Estimates for ideal, clean interfaces

Ca4P2O(001) (I4/mmm) deposited on ZnF2(100) (P4_2/mnm) by ML-predicted r²SCAN+rVV10 => W_sep 1.4 J m⁻²